Estimated by a model fitted to DFT

Zr5Al3C(0001)/YGa2(11-20) junction by ML-r2SCAN+rVV10 -> work of separation W_sep 3.03 J/m2
V3B4(001)/gold(100) junction by ML-r2SCAN+rVV10 -> work of separation W_sep 4.43 J/m2
thorium mononitride (100)/cubic carbon(110) junction by ML-r2SCAN+rVV10 (remark: this method failed a lab check: work of separation) -> work of separation W_sep 3.96 J/m2
P63/mmc Zr(0001) on I4/mmm Ca4Bi2O(001) by ML-r2SCAN+rVV10 (remark: this method failed a lab check: work of separation) -> work of separation W_sep 1.35 J/m2
silver(111)/SrMg(100) junction by ML-r2SCAN+rVV10 -> work of separation W_sep 1.69 J/m2
Cmc21 MoP2(010) on Fm-3m ScSe(100) by ML-r2SCAN+rVV10 -> work of separation W_sep 1.41 J/m2
AgScSe2(10-12)/yttrium oxyfluoride (0001) junction by ML-r2SCAN+rVV10 -> work of separation W_sep 0.52 J/m2
dimolybdenum carbide (111)/hexagonal cadmium sulfide (11-20) junction by ML-r2SCAN+rVV10 (remark: this method failed a lab check: work of separation) -> work of separation W_sep 2 J/m2
Cmcm NbB(010) on R-3m AgInO2(01-12) by ML-r2SCAN+rVV10 (remark: this method failed a lab check: work of separation) -> work of separation W_sep 2.65 J/m2
I4/mmm Gd2BiO2(101) on I4/mmm Y2BiO2(103) by ML-r2SCAN+rVV10 -> work of separation W_sep 1.09 J/m2
Ti2GaN(0001)/argon(110) junction by ML-r2SCAN+rVV10 (remark: this method failed a lab check: work of separation) -> work of separation W_sep 0.17 J/m2
Cr5B3(101)/zinc selenide (110) junction by ML-r2SCAN+rVV10 (remark: this method failed a lab check: work of separation) -> work of separation W_sep 2.11 J/m2
platinum(100)/silver copper sulfide (110) junction by ML-r2SCAN+rVV10 (remark: this method failed a lab check: work of separation) -> work of separation W_sep 2.41 J/m2
tungsten diphosphide (021)/tellurium dioxide (100) junction by ML-r2SCAN+rVV10 (remark: this method failed a lab check: work of separation) -> work of separation W_sep 0.89 J/m2
scandium monogermanide (001)/NbPd3(001) junction by ML-r2SCAN+rVV10 -> work of separation W_sep 3.36 J/m2
lithium bromide (110)/cadmium chloride (0001) junction by ML-r2SCAN+rVV10 -> work of separation W_sep 0.16 J/m2
calcium oxide (100)/lithium antimonide (110) junction by ML-r2SCAN+rVV10 -> work of separation W_sep 0.6 J/m2
RbTbS2(10-14)/calcium chromate (101) junction by ML-r2SCAN+rVV10 -> work of separation W_sep 0.62 J/m2
lanthanum(001) coating on lithium aluminate (100) by ML-r2SCAN+rVV10 (remark: this method failed a lab check: a work of adhesion's change between two substrates) -> work of separation W_sep 0.46 J/m2
TiGa3(001)/Gd2BiO2(101) junction by ML-r2SCAN+rVV10 -> work of separation W_sep 1.68 J/m2
rhombohedral alumina(0001)/ditellurium pentoxide (100) junction by ML-r2SCAN+rVV10 -> work of separation W_sep 1.45 J/m2
CaMg2Bi2(0001)/disilicon dinitride oxide (110) junction by ML-r2SCAN+rVV10 -> work of separation W_sep 1.43 J/m2
Fm-3m TiC(100) on Pnma SrIn2O4(001) by ML-r2SCAN+rVV10 (remark: this method failed a lab check: work of separation) -> work of separation W_sep 1.36 J/m2
Cmcm HfSi2(001) on I41md NbP(001) by ML-r2SCAN+rVV10 -> work of separation W_sep 3.74 J/m2
PrPt2(111)/HoTl(111) junction by ML-r2SCAN+rVV10 -> work of separation W_sep 3.38 J/m2
rhodium trifluoride (01-12)/Ca2Ga2O5(010) junction by ML-r2SCAN+rVV10 -> work of separation W_sep 2.22 J/m2
NbIr3(110)/calcium orthostannate (101) junction by ML-r2SCAN+rVV10 (remark: this method failed a lab check: work of separation) -> work of separation W_sep 2.37 J/m2
Fm-3m NdSb(100) on Fdd2 Y3Ge5(001) by ML-r2SCAN+rVV10 -> work of separation W_sep 1.03 J/m2
tantalum hemicarbide (10-10)/zirconium nitride (100) junction by ML-r2SCAN+rVV10 -> work of separation W_sep 3.71 J/m2
β-W(100)/indium monotelluride (100) junction by ML-r2SCAN+rVV10 -> work of separation W_sep 2.33 J/m2
Y3Ge4(001)/TiGa3(112) junction by ML-r2SCAN+rVV10 -> work of separation W_sep 2.06 J/m2
iridium(110)/niobium gallium carbide (0001) junction by ML-r2SCAN+rVV10 -> work of separation W_sep 6.49 J/m2